Estimated by a model fitted to DFT

Crystal  Theory  Ideal work of separation [J/m²]
Pm-3m ScPd3(111) on P4/nmm InBi(001)  ML-r²SCAN+rVV10  1.77
Ti3InN(100) with an Ac(111) overlayer  ML-r²SCAN+rVV10  2.02